Neural-network predictions for possibly hypothetical materials (not simulated directly)

Within ML-r2SCAN+rVV10, Bi4SnSr3Se8F4 (Cm, no. 8) (temp. 300 K) is found to have a monoisotopic lattice thermal conductivity of 0.9 W/mK.

InAs0.25P0.75/In0.875Al0.125As on GaSb(001) was studied in ML-HSE06+SOC (remark: this method failed a lab check), where its valence band offset Ev(InAs0.25P0.75) − Ev(In0.875Al0.125As) equals -0.1 eV.

YVO4 (I41/amd) was studied in ML-r2SCAN meta-GGA, where its average linear thermal expansion coefficient at 300 K equals 4 ppm/K.

CoInSe3 (R3m, no. 160) was studied in ML-r2SCAN meta-GGA, where its ε∞ (r2SCAN) equals 13.

Within ML-r2SCAN+rVV10, amorphous Si–Nb–Ti–O (20.2 at.% Si, 7.7 at.% Nb, 4.2 at.% Ti and 67.9 at.% O) (remark: a learned potential made the glass) is found to have a density of 2.8 g/cm³.

BaWO4(101) (scheelite structure) with a RuAl(110) overlayer was studied in ML-r2SCAN+rVV10 (remark: this method failed a lab check), where its ideal work of separation (W_sep) equals 0.6 J/m2.

Within ML-r2SCAN meta-GGA, RuTa on amorphous ZrO2 with 2 O/nm² between them (remark: a learned potential made the glass; this method failed a lab check) is found to have an effective work function of 4.1 eV.

Within ML-r2SCAN+rVV10, WO2(100) (tugarinovite structure) with a Co(0001) overlayer (remark: this method failed a lab check) is found to have an ideal work of separation (W_sep) of 2.1 J/m2.